# Machine-learning estimates for known or invented materials (not calculations)

[ML-HSE] CsCoCrF6 (C2/m): predicted band-gap energy = 4.31 eV
[ML-HSE] rhombohedral Sr3Pt7B2 (R-3m): predicted band-gap energy = 0.00 eV
[ML-HSE] tetragonal GdCl2F (P4_2/nmc): predicted band-gap energy = 5.82 eV
[ML-HSE] Tb2TaNbO8 (P31m) (remark: 4f levels left out): predicted band-gap energy = 5.11 eV
[ML-HSE] K4ZnCrTeMoO12 (Pm): predicted band-gap energy = 3.76 eV
[ML-HSE] orthorhombic Ag2SbSeS4 (Imma): predicted band-gap energy = 0.00 eV
[ML-HSE] monoclinic Nb4Ag3BiO13 (C2): predicted band-gap energy = 3.14 eV
[ML-HSE] CsBC2F8 (P21/m): predicted band-gap energy = 8.86 eV
[ML-G0W0 with spin-orbit coupling] BaTi4N6 (Pca21): predicted band-gap energy = 2.55 eV
[ML-HSE] Zn2HfGeO6 (P-1): predicted band-gap energy = 4.48 eV
[ML-DD-r²SCANH with spin-orbit coupling] cubic Sr2BiAsO6 (Fm-3m): predicted band-gap energy = 3.13 eV
[ML-HSE] monoclinic C36H36F2O3Zn (C2): predicted band-gap energy = 4.33 eV
[ML-HSE] CaBeB14 (P-1): predicted band-gap energy = 1.48 eV
[ML-HSE] orthorhombic GeOCl2 (Pnna): predicted band-gap energy = 5.58 eV
[ML-HSE] rhombohedral In7AsP6 (R3): predicted band-gap energy = 1.30 eV
[ML-HSE] orthorhombic BiO2 (Pna2_1): predicted band-gap energy = 2.39 eV
[ML-HSE] monoclinic RbAgTiTe3 (P2_1/m): predicted band-gap energy = 0.50 eV
[ML-G0W0 with spin-orbit coupling] GdY2ScH4O4 (I-42d): predicted band-gap energy = 5.17 eV
[ML-HSE] tetragonal Cs2TlFeS4 (I-4): predicted band-gap energy = 2.29 eV
[ML-HSE] trigonal Ca26ThC27Se9 (P3m1): predicted band-gap energy = 0.10 eV
[ML-DD-r²SCANH with spin-orbit coupling] CsLuW2O8 (C2/m): predicted band-gap energy = 6.46 eV
[ML-HSE] Pd2Bi2Te (Cmc21): predicted band-gap energy = 0.00 eV
[ML-GW (G0W0 from r²SCAN)] rhombohedral Ca3Y4Ti2O13 (R3): predicted band-gap energy = 5.93 eV
[ML-GW (G0W0 from HSE06)] tetragonal SrBeS2 (I-42d): predicted band-gap energy = 4.62 eV